Read every value below as a machine-learned estimate of what the stated method would give, not as a calculation or measurement. Some random noise has been added.

Based on estimated r2SCAN, the segregation energy (minimum dopant energy over interface sites minus its energy within the semiconductor) for Al at a site normally held by Ge at the Ge(110) face beneath a layer of ZrSi (remark: an idealized interface) is estimated at -0.6 eV.
If you need the minimum segregation energy (interface minus semiconductor interior, at the most favourable site) for the Ga-on-Si substitution sitting between the Hf5Ge3 film and the Si(111) surface (remark: an idealized interface), estimated r2SCAN gives -0.78 eV.
If estimated r2SCAN is used for the ScCu (relaxed from COD 1523972)/Si(001) heterointerface hosting In on the Si sublattice (remark: an idealized interface), the resulting segregation energy per atom (most stable interface position minus a position inside the semiconductor) is -1.2 eV.
For Zr0.7La0.3O1.85 on Si(001) with interstitial Cu at the interface (remark: an idealized interface; a learned potential made the glass), the segregation energy (final minus initial energy as the dopant leaves the semiconductor interior for the best interface site) expected from estimated r2SCAN is -0.33 eV.
The value we adopt for the estimated r2SCAN interface segregation energy of S at an interstitial site located at the Si(001)/Lu0.8Ti0.2O1.6 boundary (remark: an idealized interface; a learned potential made the glass) is about -1.78 eV.
In estimated r2SCAN, the dopant segregation energy (best interface site relative to the semiconductor interior, negative if the interface is preferred) associated with Li at an interstitial site at the SiGe(110) face beneath a layer of Hf5Ge3 (remark: an idealized interface) is -0.2 eV.
The value we adopt for the estimated r2SCAN interfacial dopant segregation energy of a single vanadium interstitial at the Si(001) face beneath a layer of Sn0.6Zn0.4O1.6 (remark: an idealized interface; a learned potential made the glass) is -1.5 eV.
If estimated r2SCAN is used for the NbSi2/SiGe(110) heterointerface hosting Mg substituting for Si (remark: an idealized interface), the resulting segregation energy (best interface site versus semiconductor bulk, negative values favour pile-up) is about -2.3 eV.
Result for the Cl_i defect where CaSi meets Si(110) (remark: an idealized interface), estimated r2SCAN level, energy of segregation (dopant at the optimal interface site minus dopant in the semiconductor): about -2.4 eV.
